Estimates, from a fitted model

# ML-estimated band gap [electron volts]; ML-estimated heat of formation [eV/atom]; ML-estimated bulk modulus B [GPa]
Sr3Nb2CuO9: 2.49 -2.92 142
Co0.5Zn0.5C2S2N2: 3.38 0.05 19.7
Ge0.18Pb0.82Se0.9S0.1: 0.49 -0.44 40.4
Ba4Te1.94In2Se5O0.06: 1.98 -1.68 34.8
P-43m NaAg3SiTe4: 1.45 -0.31 30.8
Ca2O5Sc2: 5.52 -3.64 130
Na2SrGeSe0.1S3.9: 3.66 -1.40 34.5
Cd0.9766Ca0.0234Se: 1.86 -0.75 52
Rb2AgBiBr6: 2.10 -1.22 23.4
NdFe3P2O10: 1.67 -2.47 127
Mg1.8Zn0.2Ge: 0.71 -0.34 55
TbSc0.2In0.8O3: 4.08 -3.09 164
La2EuTl4Hg6Se12: 1.52 -0.83 34.0
CaAlS2O: 3.75 -2.23 65
Co0.3Fe1.7O3 (C2/c, no. 15): 1.90 -1.67 207
Pnma Yb0.8Al0.2CrO3: 2.44 -3.06 203